# Learned estimates of DFT results (not calculations)

With ML-r²SCAN+rVV10 with HSE06 band edges, we obtain for a film of cubic CdSe(110) on orthorhombic Rb2PtS2(001) a hole barrier from the film into the substrate of -1.6 eV. Calculations on F-43m ZnTe(110) on R-3m TlErS2(0001) with ML-r²SCAN+rVV10 with HSE06 band edges (remark: 4f levels left out) yield a hole barrier from the film into the substrate of -1.1 eV. Calculations on a film of SnSe(100) [Pnma] on cubic Cs2TeBr6(111) with ML-r²SCAN+rVV10 with HSE06 band edges yield a hole barrier from the film into the substrate of 1.8 eV. With ML-r²SCAN+rVV10 with HSE06 band edges, we obtain for a film of loellingite FeAs2(010) on trigonal SrMg2As2(0001), lattice match 2 a hole barrier from the film into the substrate of -0.4 eV. With ML-r²SCAN+rVV10 with HSE06 band edges, we obtain for a film of hexagonal ScAl3C3(0001) on NaCl-type LiI(100) a hole barrier from the film into the substrate of 3.2 eV. Calculations on a film of cubic Cs2TeCl6(111) on cubic ZrO2(111) with ML-r²SCAN+rVV10 with HSE06 band edges yield a hole barrier from the film into the substrate of 0.6 eV. With ML-r²SCAN+rVV10 with HSE06 band edges, we obtain for a film of tetragonal Cu2ZnGeSe4(103) on tetragonal AgInS2(103) a hole barrier from the film into the substrate of 0.7 eV. Calculations on Fm-3m CaO(100) on P-3m1 SrMg2Bi2(0001) with ML-r²SCAN+rVV10 with HSE06 band edges yield a hole barrier from the film into the substrate of -3.6 eV. With ML-r²SCAN+rVV10 with HSE06 band edges, we obtain for P21/m PbTi3O7(100) on R-3m NaHoS2(0001) (remark: 4f levels left out) a hole barrier from the film into the substrate of -0.9 eV. With ML-r²SCAN+rVV10 with HSE06 band edges, we obtain for P4/nmm LaOCl(001) on P-3m1 AgScSe2(10-14) a hole barrier from the film into the substrate of -3.0 eV. With ML-r²SCAN+rVV10 with HSE06 band edges, we obtain for a film of orthorhombic Sn2S3(001) on rhombohedral CaCN2(11-20) a hole barrier from the film into the substrate of 0.5 eV. Calculations on Fd-3m Si(110) on F-43m TiPtSn(110) with ML-r²SCAN+rVV10 with HSE06 band edges yield a hole barrier from the film into the substrate of 0.0 eV. Calculations on a film of hexagonal MoS2(0001) on cubic InP(110) with ML-r²SCAN+rVV10 with HSE06 band edges yield a hole barrier from the film into the substrate of -0.1 eV. With ML-r²SCAN+rVV10 with HSE06 band edges, we obtain for a film of orthorhombic CaZrO3(010) on cubic ScN(100) a hole barrier from the film into the substrate of -2.5 eV. Calculations on a film of rhombohedral RbDyS2(11-20) on orthorhombic Bi2TeO6(110) with ML-r²SCAN+rVV10 with HSE06 band edges (remark: 4f levels left out) yield a hole barrier from the film into the substrate of 1.5 eV. Calculations on a film of orthorhombic PbBr2(001) on orthorhombic PdF4(010) with ML-r²SCAN+rVV10 with HSE06 band edges yield a hole barrier from the film into the substrate of 1.7 eV. Calculations on I4/mmm Sr2ZnN2(110) on R-3c Ga2O3(0001) with ML-r²SCAN+rVV10 with HSE06 band edges yield a hole barrier from the film into the substrate of 3.0 eV. Calculations on a film of orthorhombic CaSc2O4(001) on tetragonal K2PdCl4(111) with ML-r²SCAN+rVV10 with HSE06 band edges yield a hole barrier from the film into the substrate of 0.7 eV. Calculations on a film of antifluorite Na2O(110) on tetragonal SnO2(110) with ML-r²SCAN+rVV10 with HSE06 band edges yield a hole barrier from the film into the substrate of 1.4 eV. With ML-r²SCAN+rVV10 with HSE06 band edges, we obtain for Pnna BiTaO4(010) on P4/nmm Bi2OS2(001) a hole barrier from the film into the substrate of -0.9 eV. Calculations on a film of PuBr3-type DyCl3(001) on hexagonal WSe2(0001) with ML-r²SCAN+rVV10 with HSE06 band edges (remark: 4f levels left out) yield a hole barrier from the film into the substrate of -3.6 eV. Calculations on a film of cubic CaS(100) on tetragonal PrOBr(001) with ML-r²SCAN+rVV10 with HSE06 band edges (remark: 4f levels left out) yield a hole barrier from the film into the substrate of 2.2 eV. With ML-r²SCAN+rVV10 with HSE06 band edges, we obtain for I-42d AgInS2(101) on Fm-3m Cs2PtCl6(110), fit 2 a hole barrier from the film into the substrate of 2.0 eV. With ML-r²SCAN+rVV10 with HSE06 band edges, we obtain for F-43m YPtSb(100) on P-3m1 MgO2H2(0001) a hole barrier from the film into the substrate of 4.2 eV.